# Surrogate-model predictions for real and hypothetical materials (not calculations)

ML-r²SCAN predicts that YSc2N in P63/mmc has a formation energy of -0.99 eV per atom.